Estimates, from a fitted model

# ML-estimated energy gap [eV]; ML-estimated electronic dielectric constant; ML-estimated Debye temperature Θ_D [K]; ML-estimated dielectric constant
Cu0.9Sr2.1NO0.396 = 1.3, 6.2, 309, 17.3
B0.18Ga0.82As = 1.5, 11, 361, 13.1
Pr2Cu(SeO)2 = 1.3, 7.6, 277, 19.2
Zn1.01Co1.99O4 = 2.0, 5.6, 555, 9.9
RbSiEuS4 = 1.8, 4.9, 209, 9.6
Rb3Sb11 = 0.67, 13, 140, 18.4
Sr2As2(SeO5)3 = 4.6, 3.1, 356, 9.2
Eu6Bi6S17 = 1.1, 10, 215, 27.9